Machine-learning estimates, not calculations

Crystal & Functional & Remark & Result \\
\hline
Rh(111) on La2SiO5(−101) (X1 oxyorthosilicate structure) & ML-predicted r²SCAN+rVV10 & this method failed a lab check: a work of adhesion's change between two substrates & work of separation (WoS) 1.4 J m-2 \\
cubic LaZn(100)/hexagonal BaAgP(0001) stack & ML-predicted r²SCAN+rVV10 & this method failed a lab check: work of separation & work of interfacial separation 0.82 J m-2 \\
cubic YSe(100)/tetragonal SnO₂(110) stack & ML-predicted r²SCAN+rVV10 & this method failed a lab check: work of separation & work of interfacial separation 2.57 J m-2 \\
P4/mbm Hf3Si2(100) on P63/mmc MoTe2(0001) & ML-predicted r²SCAN+rVV10 & this method failed a lab check: work of separation & work of interfacial separation 1.13 J m-2 \\